Estimates for ideal, clean interfaces

| crystal | theory | remark | ideal work of separation [J m-2] |
|---|---|---|---|
| Cmcm CaAg(111) on Pca21 ZrO2(110) | ML-r2SCAN+rVV10 | this method failed a lab check: work of separation | 1.9 |
| Pm3̄m LuMg(110)/Pm3̄m VTc(110) interface | ML-r2SCAN+rVV10 | - | 3.6 |
| Pnma Cr₃C₂(001)/Pnma BaI₂(101) interface | ML-r2SCAN+rVV10 | this method failed a lab check: work of separation | 0.7 |
| Pnma CaSnO₃(001)/Pnma LaScO₃(100) interface | ML-r2SCAN+rVV10 | - | 3 |
| Pm-3n W(110) on P-3m1 Ba3MgNb2O9(11-20) | ML-r2SCAN+rVV10 | this method failed a lab check: work of separation | 1.9 |
| Fm3̄m Th(111)/P6₃/mmc CrSb(0001) interface | ML-r2SCAN+rVV10 | - | 2.5 |
| Pm-3m Cu3Au(100) on Fm-3m MgO(100) | ML-r2SCAN+rVV10 | this method failed a lab check: work of separation | 0.8 |
| Pm-3m NdCd(100) on I-42m Cu2CdSiTe4(001) | ML-r2SCAN+rVV10 | this method failed a lab check: work of separation | 2.2 |
| Cmcm CaTi2O4(010) on P63/mmc Hf(10-10) | ML-r2SCAN+rVV10 | - | 3.4 |
| interface between Tl(0001) and BaF₂(110) | ML-r2SCAN+rVV10 | this method failed a lab check: a work of adhesion's change between two substrates | 0.3 |
| Im3̄m Fe(110)/Fd3̄m Fe₃O₄(100) interface | ML-r2SCAN+rVV10 | - | 2.7 |
| Cmcm ZrSi₂(021)/P6₃/mmc Ho(101̄0) interface | ML-r2SCAN+rVV10 | - | 3.2 |
| P4₂/nmc Nb₄O₅(100)/Fddd Sc₂Se₃(001) interface | ML-r2SCAN+rVV10 | this method failed a lab check: work of separation | 1.7 |
| P63/mcm Mn5Ge3(10-10) on Fm-3m Rb2PbCl6(100) | ML-r2SCAN+rVV10 | this method failed a lab check: work of separation | 0.8 |
| Pm-3m Ba3SnO(100) on P63/mmc Re(0001) | ML-r2SCAN+rVV10 | - | 2.2 |
| Pm-3n V3Ge(111) on P63/mmc Hf(0001) | ML-r2SCAN+rVV10 | - | 4.2 |
| I4/mmm Ca4Bi2O(001) on P42/mnm ZnF2(100) | ML-r2SCAN+rVV10 | - | 1.1 |
| I4/mcm Cr₅B₃(101)/C2/m Pt₃Si(101̄) interface | ML-r2SCAN+rVV10 | - | 4.4 |
| I4₁/amd Sn(100)/I4̄2d MgSiAs₂(110) interface | ML-r2SCAN+rVV10 | this method failed a lab check: work of separation | 0.8 |
| Fd3̄m MgCu₂(111)/R3̄c AlF₃(0001) interface | ML-r2SCAN+rVV10 | this method failed a lab check: work of separation | 1.4 |
| P2₁2₁2₁ BaGeO₃(001)/P2₁/c La₂Si₂O₇(001) interface | ML-r2SCAN+rVV10 | - | 1 |
| R32 Ni₃S₂(011̄2)/P6/mmm HfB₂(0001) interface | ML-r2SCAN+rVV10 | - | 4.2 |
| P6₃/mmc Hf(101̄0)/Pm3̄m SmRh(110) interface | ML-r2SCAN+rVV10 | - | 3.4 |
| R3̄m LiPb(112̄0)/P2/c InNbO₄(010) interface | ML-r2SCAN+rVV10 | this method failed a lab check: work of separation | 1.2 |